Machine-learning estimates (not first-principles results):

With ML-r2SCAN, we obtain for LiAl3P2S2 (P-4m2) a highest shear-mode piezoelectric charge coefficient of 2.0 pC/N.
With ML-r2SCAN, we obtain for La2AgO4 (Cmce) a Re εr at 633 nm wavelength of 3.
Calculations on V3ZnSi4 (R3) with ML-r2SCAN yield an elastic stiffness C12 of 104 GPa.
Calculations on Sc2Si2S7 (P21/c) with ML-HSE06 yield a mass density of 2.5 g/cm3.